These calculated values have been blurred a little, so none is exact

approximate hybrid DFT (HSE06) run on HfO2 (Pca21), Cr migration by the interstitial mechanism, polar orthorhombic, charge +3, unpaired electrons: 3 finished: migration barrier (along [0 0 1]) = 3.41 eV
approximate hybrid DFT (HSE06) run on hexagonal La₂O₃, Y–vacancy complex (Y_La–V_La) (remark: the host may rearrange around Y_La–v_La(-1); the host may rearrange around v_La(-1)) finished: binding energy (positive if they attract) (Y_La(0) + v_La(-1) → Y_La–v_La(-1)) = 1.16 eV